Estimates for ideal, clean interfaces

Formula & Functional & Remark & Work of separation per unit area [J m-2] \\
\hline
cubic YPt$_3$(110)/β-BaCu$_4$S$_3$(011) interface & estimated r2SCAN+rVV10 & this method failed a lab check: work of separation & 2.3 \\